| Compound | Symmetry | Case | Method | Remark | Result |
|---|---|---|---|---|---|
| CuIn2GaS4 | I-42m | - | ML-r2SCAN meta-GGA | - | high-frequency dielectric constant ε∞ (r2SCAN) 7.7 |
| As2TeS2 | Cc | (010) face, from the bulk band edges | ML-r2SCAN+rVV10 | - | VBM depth below vacuum 5.4 eV |
| P63/m Si3N4(0001) on I222 Ag2BaSnS4(100) | - | - | ML-r2SCAN+rVV10 | this method failed a lab check | work of separation 1.4 J m-2 |
| Hf8SnGe7O32 | Cmm2 | - | ML-r2SCAN+U | - | CBM effective mass 0.5 m₀ |